A fitted model's guesses for possibly hypothetical materials (not calculations).

Task: estimate the ML-DD-RSH-CAM result for a cadmium-on-selenium antisite defect in CdCaSe2 [R-3m] (remark: further charges may be stable).
Answer: (0/1-) thermodynamic transition level above the valence band edge 2.58 eV

Q: What does ML-DD-RSH-CAM give for calcium-site lithium in SnCaO3 [Pnma] (remark: further charges may be stable)?
A: The (0/1-) thermodynamic transition level above the valence band edge is 2.05 eV.

Task: estimate the ML-r2SCAN with HSE06 band edges result for interstitial N in ScAl7N8 [Cm] (remark: further charges may be stable).
Answer: (0/1-) thermodynamic transition level above the valence band edge 2.80 eV

Q: What does ML-r2SCAN+rVV10 with HSE06 band edges give for magnesium-site lithium in ordered Mg0.25Cd0.25Zn0.5Te [I-42m] (remark: further charges may be stable)?
A: The (0/1-) thermodynamic transition level above the valence band edge is 0.11 eV.

Q: What does ML-r2SCAN+rVV10 with HSE06 band edges give for O vacancy in Au2O(SeO3)2 [Pba2] (remark: further charges may be stable)?
A: The (0/1-) thermodynamic transition level above the valence band edge is 2.26 eV.

Q: What does ML-DD-RSH-CAM give for cadmium-site lithium in ordered CdSn0.5Ge0.5P2 [I-4] (remark: further charges may be stable)?
A: The (0/1-) thermodynamic transition level above the valence band edge is 0.00 eV.

Task: estimate the ML-DD-RSH-CAM result for a vacant lithium site in Li2SiS3 [Cc] (remark: further charges may be stable).
Answer: (0/1-) thermodynamic transition level above the valence band edge 1.36 eV

Task: estimate the ML-r2SCAN with HSE06 band edges result for a vacant oxygen site in TlLu3YLa3O16 [R-3m] (remark: further charges may be stable).
Answer: (0/1-) thermodynamic transition level above the valence band edge 2.03 eV

Task: estimate the ML-r2SCAN with HSE06 band edges result for selenium-site nitrogen in olivine-type Mg2GeSe4 (remark: further charges may be stable).
Answer: (0/1-) thermodynamic transition level above the valence band edge 0.43 eV

Task: estimate the ML-HSE06 result for Sb on Te's site in CdInSbTe [R3m] (remark: further charges may be stable).
Answer: (0/1-) thermodynamic transition level above the valence band edge 0.02 eV

Task: estimate the ML-r2SCAN with HSE06 band edges result for a vacant oxygen site in CuSr4Li7Si4O16 [P2] (remark: further charges may be stable).
Answer: (0/1-) thermodynamic transition level above the valence band edge 3.54 eV

Q: What does ML-HSE06 give for a vacant sulfur site in Rh2MnS4 [Fd-3m] (remark: further charges may be stable)?
A: The (0/1-) thermodynamic transition level above the valence band edge is 1.49 eV.

Q: What does ML-DD-RSH-CAM give for O vacancy in MgZrO3 [R3c] (remark: further charges may be stable)?
A: The (0/1-) thermodynamic transition level above the valence band edge is 6.69 eV.

Task: estimate the ML-r2SCAN+rVV10 with HSE06 band edges result for tellurium-site nitrogen in GaTe [C2/m] (remark: further charges may be stable).
Answer: (0/1-) thermodynamic transition level above the valence band edge 0.10 eV

Task: estimate the ML-HSE06 result for tantalum-site tungsten in TaNS [P2_13] (remark: further charges may be stable).
Answer: (0/1-) thermodynamic transition level above the valence band edge 2.03 eV

Task: estimate the ML-DD-RSH-CAM result for N on S's site in SrS3 [P-421m] (remark: further charges may be stable).
Answer: (0/1-) thermodynamic transition level above the valence band edge 2.03 eV

Q: What does ML-DD-RSH-CAM give for oxygen-site nitrogen in GaInBa2O5 [Imma] (remark: further charges may be stable)?
A: The (0/1-) thermodynamic transition level above the valence band edge is 2.33 eV.

Task: estimate the ML-r2SCAN+rVV10 with HSE06 band edges result for indium-site iron in In2Ba4Te2Se5 [P4/mbm] (remark: further charges may be stable).
Answer: (0/1-) thermodynamic transition level above the valence band edge 1.34 eV

Q: What does ML-HSE06 give for a tellurium-on-indium antisite defect in In2BaTe4 [I-4] (remark: further charges may be stable)?
A: The (0/1-) thermodynamic transition level above the valence band edge is 1.02 eV.

Q: What does ML-r2SCAN with HSE06 band edges give for tellurium-site nickel in PdRaTeO6 [P312] (remark: further charges may be stable)?
A: The (0/1-) thermodynamic transition level above the valence band edge is 1.29 eV.

Q: What does ML-r2SCAN with HSE06 band edges give for Al on Si's site in La2Si2O7 [P-1] (remark: further charges may be stable)?
A: The (0/1-) thermodynamic transition level above the valence band edge is 1.26 eV.

Task: estimate the ML-r2SCAN with HSE06 band edges result for C on Gd's site in GdSnTaO6 [P21/c] (remark: further charges may be stable).
Answer: (0/1-) thermodynamic transition level above the valence band edge 3.80 eV

Q: What does ML-r2SCAN with HSE06 band edges give for N on As's site in CoAs2 [P21/c] (remark: further charges may be stable)?
A: The (0/1-) thermodynamic transition level above the valence band edge is 0.37 eV.

Q: What does ML-HSE06 give for lanthanum-site tungsten in BiLaSrBaO6 [P2_1] (remark: further charges may be stable)?
A: The (0/1-) thermodynamic transition level above the valence band edge is 3.18 eV.